ML estimates for real and hypothetical materials (not calculations):

At the ML-DFT-r2SCAN level, Sr2EuPtO6 [Fm-3m] shows a DOS spin polarization at E_F of 100 %.